Estimates from a network trained on simulations for known or invented materials (not simulated directly).

ML-r2SCAN run on Mo3NiN3 in P4/mmm finished: E_f = -0.36 eV per atom
ML-r2SCAN run on Ru3Tl2Sr9Na3O19 in C2/c finished: E_f = -2.18 eV per atom
ML-r²SCAN+rVV10 run on Cu7HfBa8Cs8Br32 in P2_1/c finished: E_f = -1.83 eV per atom
ML-r2SCAN run on Cu5Pt6W in P-1 finished: E_f = -0.19 eV per atom
ML-r2SCAN run on Rh2LiB in Fm-3m finished: E_f = -0.40 eV per atom
ML-r2SCAN run on AuAgCa2 in P2_1/m finished: E_f = -0.58 eV per atom
ML-r2SCAN run on Sc5FeTe3 in Pnma finished: E_f = -0.90 eV per atom
ML-r2SCAN run on CoDy3GeS7 in P6_3 finished: E_f = -1.66 eV per atom